These calculated values have been blurred a little, so none is exact

According to approximate HSE06, an aluminum atom occupying a zirconium site next to carbon substituting for oxygen in monoclinic ZrO2 has a neutral complex dissociation energy of 3.52 eV.

At the approximate HSE06 level, a carbon atom occupying a germanium site paired with a H_i interstitial in diamond-cubic Ge shows a binding energy (positive if they attract) (Fermi level at mid-gap) of 1.29 eV.

At the approximate HSE06 level, S substituting for O directly beside the Si vacancy in α-quartz SiO2 (remark: the host may rearrange around v_Si(-2)) shows a fixed-charge binding energy (q = -2) of 4.51 eV.

According to approximate HSE06, an As_Si substitution next to S on the Si site in diamond cubic Si (Fd-3m) has a binding energy with the Fermi level at the valence band's top of -0.24 eV.